Approximate values from a learned model for known or invented materials (not simulated directly).

## C12H12O6P2Pb (C2/c)
ML-HSE results
predicted band gap E_g: 4.76 eV

## TlBi(CO3)2 (P212121)
ML-HSE results
predicted band gap E_g: 4.88 eV

## O5Sb3 (Cm)
ML-HSE results
predicted band gap E_g: 2.38 eV

## TlBiAs2Se6 (P2_1)
ML-G0W0 with spin-orbit coupling results
predicted band gap E_g: 1.57 eV

## LiBiSe2 (R-3m)
ML-GW (G₀W₀@r²SCAN) results
predicted band gap E_g: 1.63 eV

## Cs6Au5I (C2/m)
ML-HSE results
predicted band gap E_g: 2.90 eV

## CdTiN2 (Pna2_1)
ML-HSE06+D3 results
predicted band gap E_g: 3.10 eV

## Ca6Mo3TeO18 (R3)
ML-HSE results
predicted band gap E_g: 4.50 eV

## CsNa2AuS2 (Pnnm)
ML-HSE results
predicted band gap E_g: 3.27 eV

## Mn3Zn (P6_3/mmc)
ML-HSE results
predicted band gap E_g: 0.00 eV

## LiHoS2 (R-3m)
ML-HSE results
remark: 4f levels left out
predicted band gap E_g: 2.90 eV

## KAgSnS3 (P222_1)
ML-HSE results
predicted band gap E_g: 2.05 eV

## LiSr2YH4O2 (I4/mmm)
ML-HSE results
predicted band gap E_g: 2.80 eV

## LuZnPO (R-3m)
ML-HSE results
predicted band gap E_g: 1.86 eV

## InGa5(SeH)6F12 (P-3)
ML-HSE results
predicted band gap E_g: 2.36 eV

## Ba2HoInSe5 (P-1)
ML-HSE results
remark: 4f levels left out
predicted band gap E_g: 2.33 eV

## Ta2Co2GaSb (I-42d)
ML-G0W0 with spin-orbit coupling results
predicted band gap E_g: 1.16 eV

## Pb7C2 (P21/m)
ML-HSE results
predicted band gap E_g: 0.00 eV

## Ca3Tl7CuHF30 (P2_1/c)
ML-HSE results
predicted band gap E_g: 2.90 eV

## Ta9Ga2I3Br24O3 (P21)
ML-HSE results
predicted band gap E_g: 1.49 eV

## Gd2Ti2O5S2 (I4/mmm)
ML-G0W0 with spin-orbit coupling results
predicted band gap E_g: 2.26 eV

## SrY2TeS3 (P3)
ML-DD-r²SCANH with spin-orbit coupling results
predicted band gap E_g: 2.64 eV

## CsFeSb5O17 (P1)
ML-HSE results
predicted band gap E_g: 1.94 eV

## Rb2Na2Nd4Nb2O13 (C2/c)
ML-HSE results
remark: 4f levels left out
predicted band gap E_g: 5.24 eV